Estimated by a model fitted to DFT

crystal & symmetry & system & theory & remark & result \\
\hline
monoclinic HfO₂ & P2₁/c, no. 14 & (P(Hf) + Sc(Hf)) complex & estimated HSE06 & - & complex binding energy (positive = bound) for P(Hf)• + Sc(Hf)′ -> (P(Hf)-Sc(Hf))× 0.44 eV \\
bixbyite In₂O₃ & Ia3̄, no. 206 & (Li(In) + Mnᵢ) complex & surrogate HSE06 & - & complex binding energy (positive = bound) for Li(In)′′ + Mnᵢ••• -> (Li(In)-Mnᵢ)• 3.99 eV \\
HfSiO4 & I41/amd & Na on Si's site next to Sn on Si's site & estimated HSE06 & shallow levels aren't counted & (2-/3-) charge transition level below the CBM 4.61 eV \\
AlN & - & (Li(Al) + Oᵢ) complex & ML-estimated HSE06 & - & complex binding energy (positive = bound) for Li(Al)′ + Oᵢ× -> (Li(Al)-Oᵢ)′ 1.27 eV \\
4H-SiC & P63mc & Cl on C's site next to Sc on C's site & ML-HSE06 & - & complex binding energy (positive = bound) for Cl(C)•• + Sc(C)′ -> (Cl(C)-Sc(C))• 1.26 eV \\
diamond-cubic Ge & Fd-3m & P on Ge's site next to Zn on Ge's site & ML-predicted HSE06 & - & complex binding energy (positive = bound) for neutral defects 1.65 eV \\
bromellite (BeO) & - & (Ca(Be) + P(O)) complex & ML-predicted HSE06 & - & complex binding energy (positive = bound) for Ca(Be)× + P(O)′ -> (Ca(Be)-P(O))′ 0.3 eV \\
Si & - & (Mnᵢ + Oᵢ) complex & ML-predicted HSE06 & - & complex binding energy (positive = bound) for neutral defects 0.65 eV \\
Al₂O₃ & C2/m, no. 12 & Al-vacancy-assisted migration of Al-site Li, θ-phase, net charge -5 & estimated r²SCAN & - & migration barrier 2.18 eV \\
beta-Si₃N₄ & - & (Mg(Si) + Sn(Si)) complex & ML-estimated HSE06 & - & complex binding energy (positive = bound) for Mg(Si)′′ + Sn(Si)× -> (Mg(Si)-Sn(Si))′′ -0.11 eV \\
zinc-blende GaAs & F-43m & P on Ga's site next to Si on Ga's site & ML-predicted HSE06 & shallow levels aren't counted & (3+/+) charge transition level above the VBM 0.49 eV \\
Ga2O3 & C2/m & P migration by the interstitial mechanism, β-phase, charge +1 & ML-estimated r²SCAN & - & migration barrier 0.96 eV \\
zinc-blende SiGe & F4̄3m, no. 216 & (Coᵢ + Oᵢ) complex, alloy in an ordered configuration & estimated HSE06 & - & complex binding energy (positive = bound) for Fermi level at the valence band maximum 0.38 eV \\
ZrHfO₄ & Pc, no. 7 & (W(Hf) + Liᵢ) complex, alloy in an ordered configuration & surrogate HSE06 & - & complex binding energy (positive = bound) for W(Hf)• + Liᵢ• -> (W(Hf)-Liᵢ)•• 0.08 eV \\
wurtzite GaN & P63mc & Cd on Ga's site next to interstitial Fe & ML-estimated HSE06 & shallow levels aren't counted & (2+/+) charge transition level above the VBM 0.47 eV \\
baddeleyite (ZrO₂) & - & (Sn(Zr) + Ti(Zr)) complex & surrogate HSE06 & - & complex binding energy (positive = bound) for neutral defects 0.11 eV \\